Estimates, from a fitted model

Columns: ML-estimated formation enthalpy [eV/atom]; ML-estimated melting point T_m [K]; ML-estimated bulk modulus [GPa]; ML-estimated coefficient of linear thermal expansion [10⁻⁶/K]
CuV$_{0.06}$P$_{0.94}$O$_{5.5}$H$_{4}$ = -1.47 754 44.0 13.6
ClF5 = -0.71 163 8.1 44.0
Yb$_{2}$ZnTe$_{8}$Pt$_{6}$ = -0.70 1380 85 10.9
BaNi$_{3}$Ag$_{2}$TeO$_{8}$ = -1.37 1529 123 12.5
CuP = -0.13 976 99 12.9
Er4Cd6In6S21 = -1.18 1444 72 7.3
Mg$_{5}$Si$_{2}$F$_{18}$ = -3.72 1073 70 13.2
ordered K$_{1.5}$Li$_{0.5}$MoO$_{4}$ = -2.23 1067 28.6 33.1
MnC₂NCl₃ = -0.46 565 15.1 20.1
CoPt$_{3}$O$_{4}$ = -0.71 1681 256 5.6
LiErZnF$_{6}$ = -3.54 1117 73 14.1
HfCoI$_{7}$ = -0.71 805 12.1 26.3
AgAsF6 (R-3) = -2.01 432 14.9 28.2
Ti$_{2}$Sc$_{3}$ (No. 194) = -0.08 1511 68 10.3
Sc$_{2}$TeO$_{6}$ = -2.78 2187 182 5.4
DyAlSe = -1.37 1825 73 12.6
Hf$_{5}$Al$_{3}$ (No. 140) = -0.37 1957 114 9.8
YCr2 = 0.09 1570 92 9.3
LaB$_{4.395}$Ir$_{1.465}$ (No. 221) = -0.61 2285 217 7.0
V0.85Cr0.15S1.043 = -1.12 1777 104 14.1
Sc$_{0.54}$Ti$_{0.46}$Al$_{3}$ (No. 221) = -0.45 1686 93 14.3
Ir$_{0.5}$Li$_{15.92}$Si$_{4}$ (No. 63) = -0.25 988 31.2 27.5
HY$_{2}$ = -0.46 1377 57 11.7
SmOI (P4/nmm) = -2.99 1716 37.5 18.3
LaSiNi4 = -0.53 1592 135 12.1
Cr$_{5}$Ru$_{3}$ (No. 140) = 0.04 1826 235 10.1
Eu$_{2}$CoPt$_{2}$I$_{2}$O$_{13}$ = -1.41 1256 90 10.5
Bi$_{8}$S$_{9}$ (No. 166) = -0.32 973 43.3 15.8
Ca2P = -1.08 1696 49.1 16.7
K6Pb2SeBr18 = -1.16 739 14.9 37.9
BIn$_{2}$ = 0.10 786 69 16.7
Sn$_{4}$Nb = -0.16 1026 75 14.2